At the ML-r2SCAN level, trigonal Ba6PtZr5O18 [P3m1] shows a shear modulus of elasticity of 79 GPa.

At the ML-r2SCAN+U level, Ti7TeO16 [P-1] shows a shear modulus of elasticity of 71 GPa.

According to ML-r2SCAN, monoclinic Ca3Ag4Si2 [C2/m] has a shear modulus of elasticity of 25 GPa.

At the ML-LDA level, orthorhombic Sr2PtAu3 [Pmm2] shows a shear modulus of elasticity of 23 GPa.